Machine-learning estimates, not calculations

Mg2GeO4 (110) [Fd-3m]/SrSnO3 (001) [Pnma] interface | ML-predicted r2SCAN+rVV10 | ideal work of separation: 3.22 J/m2
Nb(110) on YOF(0001) (rhombohedral oxyfluoride structure) | ML-predicted r2SCAN+rVV10 (remark: this method failed a lab check: a work of adhesion's change between two substrates) | ideal work of separation: 0.65 J/m2
C2/c SrAl4O7(110) on I41/amd ZrSiO4(110) | ML-predicted r2SCAN+rVV10 | ideal work of separation: 1.83 J/m2
Mo2N (001) [I41/amd]/Co2B (110) [I4/mcm] interface | ML-predicted r2SCAN+rVV10 | ideal work of separation: 3.93 J/m2
MoGe2 (001) [Pnma]/SrBiO3 (10-1) [P21/c] interface | ML-predicted r2SCAN+rVV10 (remark: this method failed a lab check: work of separation) | ideal work of separation: 2.86 J/m2
LaS (100) [Fm-3m]/Hf3Te2 (001) [I4/mmm] interface | ML-predicted r2SCAN+rVV10 | ideal work of separation: 0.79 J/m2
P63/m LaBr3(10-10) on C2/m Ga2O3(100) | ML-predicted r2SCAN+rVV10 | ideal work of separation: 0.2 J/m2
Pt2Si (100) [I4/mmm]/LaRh2 (100) [Fd-3m] interface | ML-predicted r2SCAN+rVV10 | ideal work of separation: 3.17 J/m2
Fm-3m SrF2(110) on P-4m2 AlGaAs2(001) [zincblende (100)] | ML-predicted r2SCAN+rVV10 | ideal work of separation: 0.4 J/m2
SrNbO3 (010) [Pnma]/Bi2SiO5 (110) [Cmc21] interface | ML-predicted r2SCAN+rVV10 (remark: this method failed a lab check: work of separation) | ideal work of separation: 1.93 J/m2
CuAlS2 (110) [I-42d]/InTaO4 (110) [P2/c] interface | ML-predicted r2SCAN+rVV10 | ideal work of separation: 1.46 J/m2
Pnma MoGe2(100) on P63/mmc Os(10-10) | ML-predicted r2SCAN+rVV10 | ideal work of separation: 4.09 J/m2
I4/mmm In(110) on Fd-3m Fe3O4(110) | ML-predicted r2SCAN+rVV10 | ideal work of separation: 0.97 J/m2
film of TiAl (101) on N-terminated tungsten carbide-type TaN (0001) | ML-predicted r2SCAN+rVV10 (remark: this method has passed no lab check, and failed one on pairs that react) | ideal work of separation: 5.62 J/m2
NiSb (10-10) [P63/mmc]/La2O3 (0001) [P-3m1] interface | ML-predicted r2SCAN+rVV10 (remark: this method failed a lab check: work of separation) | ideal work of separation: 0.43 J/m2
Cmcm NbB(010) on Pa-3 PdSb2(110) | ML-predicted r2SCAN+rVV10 | ideal work of separation: 3.52 J/m2
Ni3Si (100) [Pm-3m]/Ni2In3 (01-11) [P-3m1] interface | ML-predicted r2SCAN+rVV10 | ideal work of separation: 3.14 J/m2
Cmmm Nb5B6(010) on Pm-3m LaMg(110) | ML-predicted r2SCAN+rVV10 | ideal work of separation: 3.19 J/m2
La (100) [Fm-3m]/GeAsSe (001) [Pnna] interface | ML-predicted r2SCAN+rVV10 (remark: this method failed a lab check: work of separation) | ideal work of separation: 2.6 J/m2
Pt (111) [Fm-3m]/NdSb (100) [Fm-3m] interface | ML-predicted r2SCAN+rVV10 | ideal work of separation: 2.84 J/m2
Fm-3m HoTe(100) on Pnma PtSi(011) | ML-predicted r2SCAN+rVV10 | ideal work of separation: 1.63 J/m2
TaB (001) [Cmcm]/PtIn2 (110) [Fm-3m] interface | ML-predicted r2SCAN+rVV10 | ideal work of separation: 2.99 J/m2
Ag (100) [Fm-3m]/Cs2O (0001) [R-3m] interface | ML-predicted r2SCAN+rVV10 (remark: this method failed a lab check: work of separation) | ideal work of separation: 0.44 J/m2
LaRhO3 (001) [Pnma]/Si3N4 (10-10) [P31c] interface | ML-predicted r2SCAN+rVV10 | ideal work of separation: 4.36 J/m2
Pm-3m HoTl(100) on P4/nmm LaOF(001) | ML-predicted r2SCAN+rVV10 (remark: this method failed a lab check: work of separation) | ideal work of separation: 1.55 J/m2
Sc5Ge3 (10-10) [P63/mcm]/TaIr3 (100) [Pm-3m] interface | ML-predicted r2SCAN+rVV10 | ideal work of separation: 4.77 J/m2
Mo5Ge3 (110) [I4/mcm]/YAg (110) [Pm-3m] interface | ML-predicted r2SCAN+rVV10 | ideal work of separation: 2.72 J/m2
TiRe (100) [Pm-3m]/CuI (100) [F-43m] interface | ML-predicted r2SCAN+rVV10 (remark: this method failed a lab check: work of separation) | ideal work of separation: 1.83 J/m2
LaRh2 (100) [Fd-3m]/Zr (10-10) [P63/mmc] interface | ML-predicted r2SCAN+rVV10 | ideal work of separation: 4.04 J/m2
HfMo2 (111) [Fd-3m]/NaF (100) [Fm-3m] interface | ML-predicted r2SCAN+rVV10 (remark: this method failed a lab check: work of separation) | ideal work of separation: 0.99 J/m2
Sc(0001) on Si3N4(10−10) (β-silicon nitride structure) | ML-predicted r2SCAN+rVV10 (remark: this method failed its lab check) | ideal work of separation: 3.1 J/m2
LaRh2 (110) [Fd-3m]/Cu (110) [Fm-3m] interface | ML-predicted r2SCAN+rVV10 | ideal work of separation: 3.24 J/m2